Machine-learning estimates, not calculations

We ran estimated r²SCAN+rVV10 on an As(0001)/YOF(01-12) junction (remark: this method failed a lab check: work of separation) and found that its work of separation is 0.51 J/m².
When P-62m CaAgAs(10-10) on P-3m1 Mg3Nb6O11(11-20) is calculated with estimated r²SCAN+rVV10, the work of separation is 1.6 J/m².
We ran estimated r²SCAN+rVV10 on Fm-3m NdTe(100) on R-3m PtCoO2(0001) and found that its work of separation is 3.71 J/m².
When Fm-3m NdTe(100) on P4/mbm KAlF4(001) is calculated with estimated r²SCAN+rVV10 (remark: this method failed a lab check: work of separation), the work of separation is 0.21 J/m².
When K(110) on Mo2B(101) (CuAl2 structure) is calculated with estimated r²SCAN+rVV10 (remark: this method has passed no lab check, and failed one on pairs that react), the work of separation is 1.11 J/m².
We ran estimated r²SCAN+rVV10 on a Rh(110)/Cs2PtC2(10-10) junction (remark: this method failed a lab check: work of separation) and found that its work of separation is 0.8 J/m².
When a Nb3Te4(10-10)/KI(100) junction is calculated with estimated r²SCAN+rVV10 (remark: this method failed a lab check: work of separation), the work of separation is 0.46 J/m².
We ran estimated r²SCAN+rVV10 on a V6C5(0001)/Al5C3N(0001) junction (remark: this method failed a lab check: work of separation) and found that its work of separation is 2.25 J/m².
When an YAg(110)/NaO(10-10) junction is calculated with estimated r²SCAN+rVV10 (remark: this method failed a lab check: work of separation), the work of separation is 3.1 J/m².
When a Pa(110)/TaAs2(20-1) junction is calculated with estimated r²SCAN+rVV10, the work of separation is 3.48 J/m².
When a SiTe2(0001)/Li2O(111) junction is calculated with estimated r²SCAN+rVV10 (remark: this method failed a lab check: work of separation), the work of separation is 0.28 J/m².
We ran estimated r²SCAN+rVV10 on an Y2C(10-14)/LuNiSb(110) junction (remark: this method failed a lab check: work of separation) and found that its work of separation is 1.84 J/m².
When a Ni3C(01-12)/Ti6O(10-10) junction is calculated with estimated r²SCAN+rVV10, the work of separation is 5.66 J/m².
We ran estimated r²SCAN+rVV10 on a Ga2Se3(010)/Li3N(10-10) junction and found that its work of separation is 1.69 J/m².
We ran estimated r²SCAN+rVV10 on a cubic PbTiO3(100)/CuSbS2(001) junction and found that its work of separation is 0.59 J/m².
When CuZn(110)/rock salt-structured BaO(001) is calculated with estimated r²SCAN+rVV10 (remark: this method failed a lab check: a work of adhesion's change between two substrates), the work of separation is 0.86 J/m².
We ran estimated r²SCAN+rVV10 on a ScRh3(111)/ZrMo2(111) junction and found that its work of separation is 5.11 J/m².
We ran estimated r²SCAN+rVV10 on a Sr2Si(001)/Ca3BN3(110) junction and found that its work of separation is 1.13 J/m².
When an AuZn(110)/Ag2O(100) junction is calculated with estimated r²SCAN+rVV10 (remark: this method failed a lab check: work of separation), the work of separation is 2.09 J/m².
We ran estimated r²SCAN+rVV10 on a Mg2V2O7(010)/RbAlF4(001) junction and found that its work of separation is 0.15 J/m².
We ran estimated r²SCAN+rVV10 on an YH2(110)/LaCuO3(01-12) junction and found that its work of separation is 5.04 J/m².
We ran estimated r²SCAN+rVV10 on a PrPt2(100)/BaZnF4(010) junction (remark: this method failed a lab check: work of separation) and found that its work of separation is 0.88 J/m².
When a TiSi2(021) [Cmcm]/HgF2(111) junction is calculated with estimated r²SCAN+rVV10 (remark: this method failed a lab check: work of separation), the work of separation is 2.58 J/m².
When a Nb3B2(100)/Cu2GeTe3(010) junction is calculated with estimated r²SCAN+rVV10, the work of separation is 3.02 J/m².